{"compound": "Cr2Te4O11", "space_group": "P3", "method": "ML-r2SCAN+U", "ΔH_f [eV/atom]": -1.47}
{"compound": "strontium lead sulfide (SrPb₂S₃)", "space_group": "Immm", "system": "neutral vacancy on the S sublattice, S-rich", "method": "ML-r2SCAN+rVV10", "formation enthalpy [eV]": 3.20}